ML estimates for possibly hypothetical materials (not simulated directly):

According to ML-r²SCAN, a dilute Ag solute in fcc germanium has a heat of solution from its element of 1.12 eV. According to ML-r2SCAN with HSE06 band edges, N substituting for O in ZnZrNb₂O₈ (space group P2) (remark: further charges may be stable) has a transition level above valence band (0/-1) of 1.97 eV. At the ML-r²SCAN level, ordered Cs₁.₅K₀.₅BaAg (space group R3m) shows an energy of formation of -0.02 eV per atom. According to ML-r²SCAN, CoInCrS₃ (space group P2₁/m) has a shear modulus of 19.6 GPa. According to ML-r²SCAN, Hf₂NbMn (space group P4/mmm) has a bulk modulus of 110 GPa. At the ML-r²SCAN level, Zr₃Zn₂ (space group P4/mmm) shows a plasma frequency of 2.97 eV. At the ML-r²SCAN level, Hf₆SnTe₂ (space group P-62m) shows a shear modulus of 45.2 GPa. According to ML-r2SCAN+U, Rb13Ga17O32 (space group Pca21) has a shear modulus of 30.8 GPa.